Surrogate-model predictions

trigonal Ac2O3(0001) on top of cubic BaSnO3(100)
functional: ML-r²SCAN+rVV10
work of separation: 1.8 J/m²